Surrogate-model predictions

monoclinic HfO2, complex formed by substitutional silicon on the hafnium site and substitutional manganese on the hafnium site by estimated HSE -> binding energy Eb (Mn_Hf^{-1} + Si_Hf^{0} -> (Mn_Hf–Si_Hf)^{-1}, positive = bound) 0.51 eV
4H-SiC, complex formed by interstitial iron and carbon on the silicon site by ML-estimated HSE (remark: shallow levels aren't counted) -> (+1/0) charge transition level above the VBM 2.39 eV